Machine-learning estimates, not calculations

Crystal, Symmetry, System, Method, Migration barrier [eV]
CdTe, F-43m, "Se migration by the interstitial mechanism, zinc-blende, charge -2", ML-DFT (r2SCAN), 1.02
ZrO2, P42/nmc, "Ag migration by the vacancy mechanism, tetragonal, on Zr's site, paired with a vacancy of Zr, charge -6", ML-estimated DFT (r2SCAN), 2.72
hexagonal La₂O₃, -, "migration of the Ta interstitial, +2 charge state", ML-DFT (r2SCAN), 1.87
α-quartz SiO₂, -, "migration of the Br interstitial, -1 charge state", surrogate hybrid DFT (HSE06), 0.25
bixbyite Y₂O₃, -, "Te–vacancy pair moving on the O sublattice, neutral", surrogate DFT (r2SCAN), 3.17
SnO, P4/nmm, "H migration by the interstitial mechanism, tetragonal, charge -1", ML-DFT (r2SCAN), 0.51
InP, -, "Ni–vacancy pair moving on the In sublattice, -2 charge state", ML-DFT (r2SCAN), 1.9
Sc2O3, Ia-3, "I migration by the interstitial mechanism, bixbyite, charge +1", ML-predicted DFT (r2SCAN), 1.52
zinc-blende ZnS, -, "Be–vacancy pair moving on the Zn sublattice, -2 charge state", ML-DFT (r2SCAN), 1.54
wurtzite BeO, -, "migration of the C interstitial, neutral", ML-DFT (r2SCAN), 1.7
Ge, -, "K–vacancy pair moving on the Ge sublattice, +1 charge state", ML-estimated DFT (r2SCAN), 1.79
rhombohedral YOF, -, "Lu–vacancy pair moving on the Y sublattice, -3 charge state", ML-estimated DFT (r2SCAN), 3.13
ZrN, Fm-3m, "B migration by the vacancy mechanism, rock-salt, on N's site, paired with a vacancy of N", surrogate DFT (r2SCAN), 4.02
rutile GeO₂, -, "migration of the C interstitial, -2 charge state", ML-predicted DFT (r2SCAN), 1.6
rutile TiO₂, -, "migration of the vanadium interstitial, +3 charge state", surrogate DFT (r2SCAN), 1.13
4H-SiC, -, "S–vacancy pair moving on the C sublattice, +2 charge state", surrogate hybrid DFT (HSE06), 4.82
C54 TiSi₂, -, migration of the F interstitial, surrogate DFT (r2SCAN), 0.9
ZnO, -, "migration of the Sn interstitial, neutral", ML-predicted hybrid DFT (HSE06), 1
ordered zinc-blende Si₀.₅Ge₀.₅, -, "migration of the Bi interstitial, neutral", estimated DFT (r2SCAN), 1.47
polar orthorhombic HfO₂, -, "migration of the B interstitial, -3 charge state", surrogate DFT (r2SCAN), 1.39
GaSb, -, "W–vacancy pair moving on the Ga sublattice, neutral", estimated hybrid DFT (HSE06), 2.03
rhombohedral TaLiO₃, -, "migration of the Ga interstitial, +3 charge state", ML-DFT (r2SCAN), 1.89
TaN, P-6m2, "Ca migration by the vacancy mechanism, WC-type, on Ta's site, paired with a vacancy of Ta", surrogate DFT (r2SCAN), 3.79
InGaZnO4, P2/m, "Si migration by the interstitial mechanism, ordered crystalline, charge +2", ML-estimated DFT (r2SCAN), 1.29